Surrogate-model predictions

{"compound": "hexagonal Hf(10-10)/tetragonal Zr2Ni(110) interface", "method": "ML-predicted r2SCAN+rVV10", "work of separation [J/m2]": 3.56}
{"compound": "cubic MgPd(110)/orthorhombic ThSe2(100) interface", "method": "ML-predicted r2SCAN+rVV10", "remark": "this method failed a lab check: work of separation", "work of separation [J/m2]": 1}
{"compound": "P6/mmm HfB2(0001) on P-31m Ta2N(10-10)", "method": "ML-predicted r2SCAN+rVV10", "work of separation [J/m2]": 4.53}
{"compound": "orthorhombic Pd2B(101)/rhombohedral BaTiO3(11-20) interface", "method": "ML-predicted r2SCAN+rVV10", "remark": "this method failed a lab check: work of separation", "work of separation [J/m2]": 1.07}